Pb₄Bi₄N₄Cl₂O (space group No. 1)
functional: ML-r2SCAN+rVV10
electron effective mass: 0.36 m₀

PdSe₂O₅ (space group No. 15), W incorporated on the O sublattice (W_O)
functional: ML-DFT-HSE06
remark: further charges may be stable
(-/0) level relative to the valence band maximum: 2.10 eV

Ir₃Y₂Ge₅ (space group No. 72), (010) surface
functional: ML-DFT-r2SCAN
work function Φ: 4.14 eV

MnSr₂S₄ (space group No. 62)
functional: ML-r2SCAN+rVV10
bulk modulus B: 42.9 GPa

Zn₅Be₂Te₄Se₃ (space group No. 119)
functional: ML-r2SCAN+rVV10
bulk modulus B: 60 GPa

B2 YAg(100) on top of rhombohedral Ga₂O₃(0001)
functional: ML-r2SCAN+rVV10
remark: this method failed a lab check
work of separation: 3.55 J m⁻²

interface of β-(AlₓGa₁₋ₓ)₂O₃ (x = 0.625) with β-(AlₓGa₁₋ₓ)₂O₃ (x = 0.25), pseudomorphic on β-AlGaO₃(2̄01)
functional: an ML model of a dielectric-dependent hybrid with spin–orbit coupling
remark: this method failed a lab check
valence-band edge of β-Al₁.₂₅Ga₀.₇₅O₃ above that of β-Al₀.₅Ga₁.₅O₃: -0.27 eV

film of Mg₂La on c-BN(110)
functional: ML-r2SCAN with HSE06 band edges
remark: this method failed a lab check
n-SBH: 2.54 eV

SiO₂–SrO–Ta₂O₅ glass (54.9 mol% SiO₂, 30.9 mol% SrO, 14.3 mol% Ta₂O₅)
functional: an ML model of a learned potential
density (d): 4.38 g/cm^3

TiGa (space group No. 221), (100) surface
functional: ML-r2SCAN+rVV10
surface energy: 1.90 J m⁻²

GeS₂ (space group No. 122), Cl incorporated on the S sublattice (Cl_S)
functional: ML-DFT-HSE06
remark: further charges may be stable
(-/0) level relative to the valence band maximum: 2.24 eV

As₅₁Ge₂₁Te₁₉Se₉ glass
functional: ML-r2SCAN with HSE06's shift
remark: a learned potential made the glass; this method failed a lab check
estimated optical band gap E_g from the Tauc plot: 0.70 eV

PtSr₂Ba₂ (space group No. 12), (001) surface
functional: ML-DFT-r2SCAN
surface energy: 0.30 J m⁻²

MoBi₁₇Y₆O₃₆ (space group No. 1), Mo vacancy migration, ion charge: 3, path: the easiest
functional: ML-r2SCAN on a learned potential's paths
migration energy barrier: 2.89 eV

PtTa₂C (space group No. 166)
functional: ML-DFT-r2SCAN
formation energy from the elements: -0.64 eV atom⁻¹

KGd2YO4I2 (space group P4/mmm)
functional: ML-DFT-r2SCAN
m_h*: 0.99 m₀

Nb₆EuCl₁₈ (space group No. 148)
functional: ML-DFT-HSE06
estimated E_gap: 0.71 eV

RhCoFe₂ (space group No. 10), (111̄) surface
functional: ML-DFT-r2SCAN
work function Φ: 4.62 eV

AgBiF4 (space group I41/amd)
functional: an ML model of an optimally tuned hybrid with spin-orbit coupling
estimated E_gap: 5.98 eV

tetragonal Ga₂AsP(100) [zincblende (110)] on top of cubic Cs₂TeCl₆(111)
functional: ML-r2SCAN+rVV10
remark: this method failed a lab check
work of separation: 0.25 J m⁻²

V₃Ti₂Mg₂SbO₁₆ (space group No. 65), neutral O vacancy defect (Va_O), oxygen chemical potential at its upper limit
functional: ML-DFT-r2SCAN
formation energy E_f: 2.47 eV

La(001) on MgTiO3(10−14) (ilmenite structure)
functional: ML-r2SCAN+rVV10
remark: this method failed a lab check
work of separation: 1.66 J m⁻²

cubic ZnS(111)B/orthorhombic LaAsTe(001) interface
functional: ML-r2SCAN+rVV10 with HSE06 band edges
valence-band edge of ZnS above that of LaAsTe: -1.61 eV

SnO₂–Ga₂O₃–SiO₂–ZnO glass (51.7 mol% SnO₂, 14.9 mol% Ga₂O₃, 17.2 mol% SiO₂, 16.1 mol% ZnO)
functional: ML-DFT-r2SCAN
remark: a learned potential made the glass
zero-frequency dielectric constant: 12.0